crystal; space group; case; theory; remark; result
NaBaBi; P6̄2m, hexagonal; at 300 K; ML-r2SCAN+rVV10; -; lattice thermal conductivity κ_pure of isotopically pure material 1.7 W/(m K)
non-crystalline Ta–As–Se (62 at.% Ta, 10 at.% As and 28 at.% Se); -; -; ML-r2SCAN+rVV10; a learned potential made the glass; E-modulus 103 GPa
In₀.₃₇₅Ga₀.₆₂₅As₀.₁₂₅Sb₀.₈₇₅/AlSb interface, pseudomorphic on InP(110); -; -; ML-HSE06 + SOC; this method failed a lab check; valence band offset E_v(In₀.₃₇₅Ga₀.₆₂₅As₀.₁₂₅Sb₀.₈₇₅) − E_v(AlSb) 0.5 eV
non-crystalline Ge–Si–Te–Se (36 at.% Ge, 19 at.% Si, 16 at.% Te and 29 at.% Se); -; -; ML-r2SCAN+rVV10; a learned potential made the glass; material density 4.5 g cm⁻³
Pb2CdSi2O7; Pbam; -; ML-HSE06; -; predicted band-gap energy 4.1 eV
HfSiO₄ covered by Bi₃Mn; -; -; ML-r2SCAN; a learned potential made the glass; work per unit area to separate the interface without relaxation 0.1 J/m²
a-Fe–W–B (67 at.% Fe, 10 at.% W and 23 at.% B); -; -; ML-r2SCAN; "a learned potential made the glass; the modulus is about 15% above a fully relaxed glass's"; E-modulus 190 GPa
NdMn4Al8; I4/mmm; -; ML-r2SCAN, quasi-harmonic to first order; -; r²SCAN orientation-averaged coefficient of linear thermal expansion at 300 K 13 ppm/K
P63/mmc BaNiO3(11-20) on Cmc21 BaMgF4(010); -; -; ML-r2SCAN+rVV10 with HSE06 band edges; -; valence band offset E_v(BaNiO₃) − E_v(BaMgF₄) 2.8 eV
non-crystalline Mg₀.₅Si₀.₄Ta₀.₁Ox; -; -; ML-r2SCAN; a learned potential made the glass; formation energy per atom (ΔE_f) -2.9 eV atom⁻¹
Sc₄C₃(110)/InGaN₂(010) [wurtzite (10-10)]; -; -; ML-r2SCAN+rVV10; this method failed a lab check; work of interfacial separation 2.9 J/m²
SrTm2Zn2Co7O13; P-1; (001) surface, from the bulk band edges; ML-r2SCAN+U; 4f levels left out; ionization potential (IP) 4.4 eV